Surrogate-model predictions

ML-r2SCAN run on 3C-SiC, 0 state of Sr_C bound to a nearest-neighbour C vacancy finished: migration barrier = 5.3 eV
ML-predicted HSE06 run on tetragonal SrTiO3, As on O's site next to P on Ti's site (remark: shallow levels aren't counted) finished: +8/+6 level relative to the VBM = 0.7 eV
ML-HSE06 run on β-Ga2O3, As atom occupying a Ga site next to F substituting for O finished: complex binding energy with E_F at the conduction band's bottom = 0.45 eV
ML-predicted HSE06 run on beta-Si3N4 (P63/m), nearest-neighbour configuration of substitutional Y on the Si site and a single O atom replacing N (remark: shallow levels aren't counted) finished: transition level above valence band (-2/-4) = 5.67 eV
estimated HSE run on ZrO2 (P42/nmc), vanadium migration by the interstitial mechanism, tetragonal, charge 0 finished: migration barrier = 1.89 eV
ML-predicted r2SCAN run on TiN (Fm-3m), W on N moving with a neighbouring V_N, rock-salt finished: rate-limiting migration barrier = 3.87 eV
ML-predicted HSE06 run on alpha-Al2O3 (R-3c), nearest-neighbor pair of a Li_Al substitution and As at an Al site (remark: shallow levels aren't counted) finished: transition level above valence band (+3/+2) = 0.06 eV
ML-HSE06 run on rutile TiO2 (P42/mnm), single Se atom replacing O adjacent to the H interstitial (remark: shallow levels aren't counted) finished: ε(+5/+3) above the valence band maximum = 0.78 eV
ML-predicted HSE06 run on Cu2O (Pn-3m), complex of a S atom occupying an O site and a H atom at an interstitial site finished: binding energy with the Fermi level at mid-gap = -0.06 eV
ML-predicted HSE06 run on tungstenite (WS2) (P63/mmc), cadmium on the tungsten site paired with interstitial beryllium (remark: shallow levels aren't counted) finished: transition level above valence band (0/-1) = 0.79 eV
surrogate HSE06 run on c-BN, W_B substitution beside an O atom occupying a N site (remark: shallow levels aren't counted) finished: thermodynamic charge transition level (+1/0) from the valence band = 3.69 eV
surrogate HSE06 run on monoclinic HfO2, single Be interstitial in the first coordination shell of one N atom in an interstitial position finished: charge-neutral pair binding energy = 2.8 eV
estimated HSE06 run on cubic BAs (F-43m), substitutional Mo on the B sublattice next to substitutional Ti on the B sublattice finished: association energy for Mo_B(0) + Ti_B(0) → Mo_B–Ti_B(0) = 0.46 eV
ML-estimated HSE06 run on B1 MgO, complex of Cu substituting for Mg and an empty Mg lattice site at nearest-neighbour separation finished: equilibrium binding energy at the valence band's top = 0.31 eV
ML-HSE06 run on alpha-quartz SiO2, nearest-neighbor pair of a lithium interstitial and germanium at a silicon site finished: binding energy in the neutral charge state = 1.8 eV
surrogate HSE06 run on zinc-blende ZnS (F-43m), molybdenum atom occupying a zinc site paired with a V_S vacancy finished: energy released by the reaction Mo_Zn(0) + v_S(-1) → Mo_Zn–v_S(-1) = 1.6 eV
surrogate HSE06 run on zinc-blende InP, substitutional Fe on the In sublattice next to Te at a P site finished: binding energy (positive if they attract) (Fermi level at the conduction band's bottom) = 0.63 eV
ML-predicted r2SCAN run on silicon, Na_Si with a neighbouring V_Si in the +1 charge state finished: energy barrier for diffusion (excluding formation) = 2.1 eV
surrogate HSE06 run on wurtzite AlN, complex of a Ga_Al substitution and tungsten replacing an aluminum atom (remark: shallow levels aren't counted) finished: 0/-1 transition level relative to the CBM (downward) = 0.73 eV
surrogate HSE06 run on rutile SnO2, nearest-neighbour pair of the Mg_Sn substitutional defect and I at a site normally held by O finished: binding energy (positive if they attract) (I_O(+1) + Mg_Sn(-2) → I_O–Mg_Sn(-1)) = 1.77 eV
surrogate HSE06 run on InGaZnO4 (P2/m), Sn_In-Mn_i pair, an ordered alloy (remark: shallow levels aren't counted) finished: +4/+3 level relative to the VBM = 0.63 eV
ML-HSE06 run on cubic In2O3, Se on the O site paired with a F interstitial finished: binding energy (positive if they attract) (Se_O(+2) + F_i(-1) → Se_O–F_i(+1)) = 1.29 eV
surrogate HSE06 run on germanium, N interstitial with C on the Ge sublattice as its nearest neighbour (remark: shallow levels aren't counted) finished: energy of the +1/0 transition above the valence band top = 0.23 eV
surrogate hybrid DFT (HSE06) run on hafnium silicate (I4₁/amd), Si-on-Hf antisite paired with the vanadium interstitial finished: E_b (energy released on pairing) for (Si_Hf-vanadiumᵢ)• from Si_Hf× + vanadiumᵢ• = 2.31 eV